However they are worded, all statements below give machine-learned estimates of the named method's results, not calculations or measurements. Some random noise has been added.

For the Hf5Ge3/Ge(111) interface with Bi on the Ge sublattice (remark: an idealized interface), ML-estimated r2SCAN gives the segregation energy as -0.4 eV.
Q: What is the ML-estimated r2SCAN segregation energy (best interface site versus semiconductor bulk, negative values favour pile-up) for RuO2 on SiGe(110) with an interstitial F atom at the interface (remark: an idealized interface)? A: -1.8 eV.
Applied to an extra W atom between lattice sites and a single Al interstitial in adjacent positions in the zinc-blende GaP lattice, ML-estimated HSE06 gives the binding energy (drop in energy from two distant neutral defects to one neutral pair) as about 0.8 eV.
Property: work of separation after relaxation; system: a layer of Ti(0001) on a substrate of BaO-ended BaZrO3(001) (cubic perovskite structure) with 4.5e14 H atoms per square centimetre sandwiched between them (remark: not checked against measurements); ML-estimated r2SCAN value: about 1.3 J/m².
Result for Sn(100) on rhenium diboride-type ReB2(11-20) with 12.5 atoms/nm² of Si between them (remark: this method has passed no lab check, and failed one on pairs that react), ML-estimated r2SCAN+rVV10 level, work of separation after relaxation: 1.2 J/m².
The table lists the ML-estimated r2SCAN best-site segregation energy (interface minus semiconductor interior) for P occupying one Si site at the interface of Si(111) with an overlayer of Ni3Sn4 (remark: an idealized interface) as -0.6 eV.
Modelling the Ti interstitial and the N vacancy in adjacent positions in the BN (F-43m) lattice with ML-estimated HSE06, one finds that the binding energy (neutral pair relative to its separate neutral parts, positive if bound) is 7.0 eV.
What does ML-estimated r2SCAN+rVV10 give for the work of separation (relaxed, with the impurity staying on whichever surface gives the lower energy) of In(101) on MoC(10-11) (tungsten carbide structure) with 5.5e14 S atoms per square centimetre trapped beneath the film (remark: this method has passed no lab check, and failed one on pairs that react)? 1.2 J/m².
The value we adopt for the ML-estimated HSE06 total complex binding energy (summed formation energies of the neutral constituents minus that of the neutral cluster) of a vacancy whose nearest neighbours include two Bi and one Be in germanium is 4.3 eV.
In the ML-estimated HSE06 description of the 1NN complex of one Co atom in an interstitial position with an extra Co atom between lattice sites in SiGe, ordered as zinc blende (the real alloy is random), the pair stabilization energy (energy saved by combining two neutral defects into a neutral complex) is 1.3 eV.
